At the ML-r2SCAN+rVV10 level, non-crystalline SiN (atomic ratio Si:N = 48:52, 2.300 g/cc) (remark: a learned potential made the glass) shows a formation energy per atom of -0.80 eV/atom.